Estimated by a model fitted to DFT

estimated HSE06 gives Al on Ga's site next to interstitial Na in β-Ga2O3 (C2/m) a E_B (neutral) of 0.03 eV.
ML-predicted HSE06 predicts that an extra Li atom between lattice sites with N at an interstitial site as its nearest neighbour in monoclinic HfO2 has a stabilization energy of the pair in Li_i(+1) + N_i(-3) → Li_i–N_i(-2) of 1.29 eV.
ML-estimated HSE06 predicts that a complex of a F_As substitution and an As vacancy in CuAu-type InGaAs2 (an ordered alloy) has a binding energy (positive if they attract) (Fermi level at mid-gap) of 0.1 eV.
ML-predicted HSE06 predicts that the first-neighbour pair formed by Sb substituting for Ga and the K interstitial in zinc-blende GaAs has a binding energy associated with Sb_Ga(+2) + K_i(+1) → Sb_Ga–K_i(+3) of -0.63 eV.
surrogate HSE06 gives the Hf-on-Zn substitution paired with Si on the Zn sublattice at nearest-neighbour distance in zinc-blende ZnSe a charge-conserving binding energy for Hf_Zn(+1) + Si_Zn(0) → Hf_Zn–Si_Zn(+1) of 0.47 eV.
ML-predicted HSE06 gives a Cu atom at an interstitial site beside a Na_B substitution in cubic BAs (F-43m) a charge-neutral pair binding energy of 2.28 eV.
ML-HSE06 gives a complex of Al in place of one Zr atom and substitutional Zn on the Hf sublattice in HfZrO4 (Pc) (an ordered alloy) a reaction energy gain for Al_Zr(-1) + Zn_Hf(-4) → Al_Zr–Zn_Hf(-5) of -0.08 eV.
ML-predicted HSE06 predicts that the B-on-Mg substitution and Te substituting for O side by side in rock-salt MgO has a neutral binding energy of 1.82 eV.
surrogate HSE06 predicts that a nearest-neighbor pair of In substituting for Al and Ga at an Al site in alpha-Al2O3 (R-3c) has a binding energy (attraction positive) for Ga_Al(-2) + In_Al(0) → Ga_Al–In_Al(-2) of 0.28 eV.
estimated HSE06 predicts that the Hf-on-Si substitution adjacent to Cu on the Si sublattice in α-quartz SiO2 has a complex binding energy with E_F at the conduction band's bottom of 0.39 eV.
surrogate HSE06 gives Mg substituting for Sc with Na substituting for Sc as its nearest neighbour in cubic Sc2O3 (Ia-3) a binding energy when E_F lies at mid-gap of -0.42 eV.
ML-predicted HSE06 gives Ni on Zr's site next to Sc on Zr's site in zircon, ZrSiO4 a complex binding energy for total charge -3 of -0.52 eV.